This document contains no calculations or measurements, only machine-learned estimates of what each named method would give. Some random noise has been added.

In the case of a vacancy on the La sublattice neighboring Be replacing La in A-lanthana, the pair binding energy for neutral pair from neutral constituents (energy cost of separating the pair) from ML-estimated HSE06 is -0.2 eV.
At the ML-estimated HSE06 level, the pair binding energy (neutral defects, energy released on pairing) for the V_B-Sb_N complex in hexagonal boron nitride is 7.6 eV.
Entry for Hf_i-F_i in zinc-blende ZnSe (F-43m): ML-estimated HSE06 pairing energy (neutral defects, isolated defects minus complex) = about 3.54 eV.
In this work, the binding energy E_b (neutral defects, energy cost of separating the pair) for the strontium–chromium complex (Sr_Si–Cr_i) in zinc-blende Si0.5Ge0.5 (F-43m, ordered alloy structure) at the ML-estimated HSE06 level is about 2.2 eV.
Modelling an extra Cl atom between lattice sites at the Hf$_{3}$Si$_{2}$ (U3Si2 type)/Ge(111) interface (remark: an idealized interface) with ML-estimated r²SCAN, one finds that the segregation energy per dopant atom is -3.9 eV.
